Within an ML model of the study of adsorption in HSE06+D4 (starting from r²SCAN+rVV10's structures), a (110)-oriented surface of tetragonal Ba4ZrSb4 (No. 137) is found to have an adsorption energy ΔE_S calculated with HSE06+D4 of -1.08 eV.
A (120)-oriented surface of orthorhombic Y2Ru2Al (No. 64) was studied in an ML model of the study of adsorption in HSE06 (starting from r²SCAN's structures), where its OH adsorption energy (HSE06) equals -1.94 eV.
Within ML-RPBE, a (110)-oriented surface of cubic PbPd7 (No. 225) is found to have an E_ads(H) from RPBE of -0.42 eV.
Within ML-r²SCAN, a (010)-oriented surface of orthorhombic Al2Co3 (No. 63) is found to have an adsorption energy E_ads of H at the r2SCAN level of -0.50 eV.
Within ML-r²SCAN, a (0001)-oriented surface of trigonal Mg2Pt3Zn (No. 164) is found to have an energy of adsorption of NH3 (r²SCAN meta-GGA) of -0.90 eV.
Within ML-RPBE, a (100)-oriented surface of cubic LuCu6O8 (No. 200) is found to have an E_ads(O) from RPBE of 2.71 eV.
A (001)-oriented surface of orthorhombic Co2Ni2N (No. 51) was studied in ML-RPBE, where its E_ads(H) from RPBE equals -0.36 eV.
Within ML-r²SCAN, a (10-11)-oriented surface of trigonal vanadium-gallium (V3Ga) (No. 144) is found to have an energy of adsorption of OH (r²SCAN meta-GGA) of -2.13 eV.
A (010)-oriented surface of orthorhombic BaTeSe (No. 44) was studied in ML-RPBE, where its E_ads(H) from RPBE equals 0.63 eV.
A (10-1)-oriented surface of monoclinic LaNiPoO6 (No. 5) was studied in ML-r²SCAN, where its adsorption energy E_ads of H at the r2SCAN level equals -2.30 eV.
Within ML-RPBE, a (010)-oriented surface of orthorhombic PdNbO4 (No. 65) is found to have an E_ads(O) from RPBE of 3.18 eV.
A (010)-oriented surface of orthorhombic CsMnScSe3 (No. 63) was studied in ML-RPBE, where its E_ads(H) from RPBE equals 1.40 eV.
A (101)-oriented surface of tetragonal Pd5TlTe2 (No. 139) was studied in ML-r²SCAN, where its energy of adsorption of H2O (r²SCAN meta-GGA) equals -0.37 eV.
Within ML-RPBE, the (010) surface of ScTi2Mn (Immm) is found to have an E_ads(H) from RPBE of -0.95 eV.
Within ML-r²SCAN, a (111)-oriented surface of cubic indium mononitride is found to have an energy of adsorption of COOH (r²SCAN meta-GGA) of -1.73 eV.
Within ML-r²SCAN, a (103)-oriented surface of orthorhombic Y2TiN (No. 71) is found to have an energy of adsorption of OH (r²SCAN meta-GGA) of -2.76 eV.
The (001) surface of Nd3CuGe2 (Pnma) was studied in ML-RPBE, where its E_ads(H) from RPBE equals -0.66 eV.
A (100)-oriented surface of tetragonal CaCdGe2As4 (No. 82) was studied in ML-BEEF-vdW, on RPBE's structures, where its OH adsorption energy (BEEF-vdW) equals -0.64 eV.
A (001)-oriented surface of tetragonal KNaGdTaO5 (No. 129) was studied in an ML model of the study of adsorption in HSE06 (starting from r²SCAN's structures), where its ΔE_F* (HSE06) equals 1.51 eV.
Within ML-r²SCAN, a (0001)-oriented surface of rhombohedral PuV6S8 (No. 148) is found to have an energy of adsorption of CO (r²SCAN meta-GGA) of -1.53 eV.
The (010) surface of Sc2ZnP (Cmcm) was studied in an ML model of the study of adsorption in HSE06+D4 (starting from r²SCAN's structures), where its adsorption energy ΔE_O calculated with HSE06+D4 equals -1.46 eV.
A (001)-oriented surface of monoclinic Th3As5Al (No. 12) was studied in ML-RPBE, where its RPBE-calculated adsorption energy E_ads for OH equals -0.57 eV.
Within an ML model of the study of adsorption in HSE06 (starting from r²SCAN's structures), a (111)-oriented surface of monoclinic Sr8Ga2Al (No. 12) is found to have a ΔE_H* (HSE06) of -0.76 eV.
Within an ML model of the study of adsorption in HSE06 (starting from r²SCAN+rVV10's structures), a (010)-oriented surface of orthorhombic Pd3Ba (No. 59) is found to have a ΔE_O* (HSE06) of 0.75 eV.